These calculated values have been blurred a little, so none is exact

Crystal, Symmetry, System, Theory, Remark, Result
ordered Hf0.5Zr0.5O2, #7, "carbon incorporated on the oxygen sublattice, an ordered alloy", approximate HSE06, -, trap level E_t − E_v (2+/2-) 3.68 eV
CuAu-I ordered In0.5Ga0.5As, -, "sulfur incorporated on the arsenic sublattice complexed with the indium vacancy, an ordered alloy", approximate HSE06, -, acceptor ionization energy (0/-) 0.31 eV
diamond cubic Si, Fd-3m, Bi on Si's site, approximate HSE06, -, trap level E_t − E_v (+/0) 1.51 eV
alpha-quartz silicon dioxide, -, arsenic incorporated on the silicon sublattice complexed with carbon incorporated on the oxygen sublattice, approximate HSE06, As_Si–C_O(+1) can rearrange into a lower defect; As_Si–C_O can rearrange into a lower defect, trap level E_t − E_v (+/0) 2.84 eV
fluorite calcium difluoride, -, calcium divacancy, approximate HSE06, v_Ca–v_Ca(-3) may not be converged; v_Ca–v_Ca(-4) may not be converged, trap level E_t − E_v (3-/4-) 4.05 eV
beta-trisilicon tetranitride, -, nitrogen vacancy, approximate HSE06, -, trap level E_t − E_v (3+/+) 0.07 eV
monoclinic hafnium dioxide, -, sulfur incorporated on the oxygen sublattice complexed with a copper interstitial defect, approximate HSE06, a level of S_O–Cu_i may be missing, trap level E_t − E_v (4+/2+) 2.02 eV
zinc-blende Si0.5Ge0.5, -, "phosphorus incorporated on the germanium sublattice complexed with a hydrogen interstitial defect, an ordered alloy", approximate HSE06, at or just beyond a band edge in HSE06, trap level E_t − E_v (2+/0) -0.03 eV
beta-gallia, -, nitrogen incorporated on the oxygen sublattice complexed with zinc incorporated on the gallium sublattice, approximate HSE06, the host may rearrange around N_O–Zn_Ga(+4), trap level E_t − E_v (4+/3+) 1.11 eV
alpha-aluminium oxide, -, germanium incorporated on the aluminum sublattice complexed with titanium incorporated on the aluminum sublattice, approximate HSE06, -, trap level E_t − E_v (+/-) 5.45 eV
c-indium sesquioxide, -, nitrogen incorporated on the oxygen sublattice, approximate HSE06, -, trap level E_t − E_v (3+/2+) 1.72 eV
hexagonal lanthanum(III) oxide, #164, germanium incorporated on the lanthanum sublattice complexed with a hydrogen interstitial defect, approximate HSE06, the host may rearrange around Ge_La–H_i(-2); some electrons of Ge_La–H_i(-3) may be the host's own; the host may rearrange around Ge_La–H_i(-3), trap level E_t − E_v (2-/3-) 5.11 eV
cubic scandium(III) oxide, #206, nitrogen incorporated on the oxygen sublattice complexed with the oxygen vacancy, approximate HSE06, N_O–v_O(+6) may not be converged, trap level E_t − E_v (6+/4+) 0.68 eV
monoclinic ZrO2, P21/c, Ge on Zr's site next to Y on Zr's site, approximate HSE06, the host may rearrange around Ge_Zr–Y_Zr(+1), trap level E_t − E_v (+/0) 0.44 eV
h-boron nitride, #194, aluminum incorporated on the boron sublattice complexed with beryllium incorporated on the boron sublattice, approximate HSE06, -, acceptor ionization energy (0/-) 1.98 eV
quartz-type germanium oxide, -, yttrium incorporated on the germanium sublattice complexed with yttrium incorporated on the germanium sublattice, approximate HSE06, Y_Ge–Y_Ge(-2) has rearranged away from the named sites, trap level E_t − E_v (0/2-) 3.25 eV
wurtzite aluminium nitride, -, sulfur incorporated on the nitrogen sublattice complexed with sulfur incorporated on the nitrogen sublattice, approximate HSE06, -, acceptor ionization energy (0/-) 5.17 eV
4H-carborundum, -, magnesium incorporated on the silicon sublattice complexed with a native carbon interstitial, approximate HSE06, Mg_Si–C_i can rearrange into a lower defect, acceptor ionization energy (0/-) 2.18 eV
zinc-blende ZnSe, F-43m, Zn vacancy, approximate HSE06, the host may rearrange around v_Zn(+1), trap level E_t − E_v (+/0) -0.38 eV
sinoite (disilicon dinitride oxide), -, carbon incorporated on the nitrogen sublattice complexed with the nitrogen vacancy, approximate HSE06, C_N–v_N(0) can rearrange into a lower defect; C_N–v_N can rearrange into a lower defect, acceptor ionization energy (0/-) 4.2 eV
alpha-stannous oxide, -, gallium incorporated on the tin sublattice complexed with yttrium incorporated on the tin sublattice, approximate HSE06, -, trap level E_t − E_v (2+/0) 0.06 eV
2H-tungsten disulphide, #194, nitrogen incorporated on the sulfur sublattice complexed with tantalum incorporated on the tungsten sublattice, approximate HSE06, -, acceptor ionization energy (0/-) 0.31 eV
indium gallium zinc oxide, #10, "lithium incorporated on the zinc sublattice complexed with the oxygen vacancy, an ordered alloy", approximate HSE06, -, trap level E_t − E_v (+/-) 2.97 eV
molybdenite (molybdenum(IV) sulfide), #194, fluorine incorporated on the sulfur sublattice complexed with the molybdenum vacancy, approximate HSE06, F_S–v_Mo(-3) may not be converged; at or just beyond a band edge in HSE06, trap level E_t − E_v (2-/3-) 1.38 eV